Predictions of a model fitted to DFT for real and hypothetical materials

Calculations on Mg2Ti2CdHgO8 (space group P-1) (at 300 K) with ML-r²SCAN+U yield a κ_lat of 3.2 W m-1 K-1.